Estimates, from a fitted model

For each compound: ML-estimated Debye temperature [K]; ML-estimated bulk modulus B [gigapascals]; ML-estimated nanoindentation hardness [GPa]; ML-estimated volume per atom [Å³/atom]
Li2Pt3Si | 271 160 6.6 13.68
Ta0.8Y0.2 | 201 140 4.0 20.6
Al12BaPt4 | 381 113 7.9 17.57
Bi1.64Sn0.36Pd | 159 71 2.4 24.2
O0.75N0.25 | 216 8.5 0.9 13.83
Se2Sr | 232 47.0 2.2 28.1
Ag2Se4SiSr | 183 44.6 1.6 24.7
BBiOSe2 | 175 32.4 2.1 21.5
Ba0.85Co0.03Ir3.97As12 | 308 138 9 19.01
Se0.8S0.2 | 154 14.3 0.66 26.7
C2Y3 | 302 68 4.6 20.8
AgBi2EuK3 | 138 18.0 0.9 38.4
B3CsH12Sb2 | 200 11.5 1.3 14.49
PtSiZn | 282 157 6.0 15.14
Zr3.94Ta0.06Pd2O | 196 152 6.5 17.23
Zn3Sb0.995Bi0.995Se0.001Te0.009 | 177 52 1.3 24.4